ZnGa2TiN4 in P2221 by ML-hybrid DFT (HSE06) => electron effective mass 0.74 electron masses
Mg2OS in Cmc21 by ML-DFT (r2SCAN) => electron effective mass 0.31 electron masses